crystal, space group, system, method, γ_surf [J/m^2]
rhombohedral InSnI3, R3c, (11-20) slab, ML-r2SCAN+rVV10, 0.2
monoclinic La2OH4, C2/c, (20-1) slab, ML-r2SCAN+rVV10, 0.8